These calculated values have been blurred a little, so none is exact

formula; space group; system; method; remark; result
cubic yttrium oxide; -; pair made of Al replacing Y and Hf replacing Y; approximate HSE; -; E_bind for Al_Y′ + Hf_Y^{×} ⇌ (Al_Y-Hf_Y)′ (isolated defects minus complex) 0.32 eV
HfZrO4; Pc; C on O's site next to N on O's site, an ordered alloy; approximate HSE; a level of C_O–N_O may be missing; E_bind for C_O′′ + N_O′ ⇌ (C_O-N_O)′′′ (isolated defects minus complex) -0.19 eV
wurtzite aluminum nitride; P63mc; pair made of Hf replacing Al and O replacing N; approximate HSE; -; E_bind for Hf_Al^{•} + O_N^{•} ⇌ (Hf_Al-O_N)^{••} (isolated defects minus complex) -0.59 eV
zinc-blende InP; F-43m; Mg on In's site next to a vacancy of In; approximate HSE; "Mg_In–v_In(0) can rearrange into a lower defect; the host may rearrange around Mg_In–v_In(0); Mg_In–v_In can rearrange into a lower defect; v_In(0) can rearrange into a lower defect; the host may rearrange around v_In(0); v_In can rearrange into a lower defect"; E_bind for Fermi energy at the valence band edge (isolated defects minus complex) 1.91 eV